Surrogate-model predictions

We ran surrogate HSE06 on a Liᵢ-O_Ge pair in diamond-cubic germanium (remark: shallow levels aren't counted) and found that its charge-state transition level (0/+) referenced to the VBM is 0.41 eV.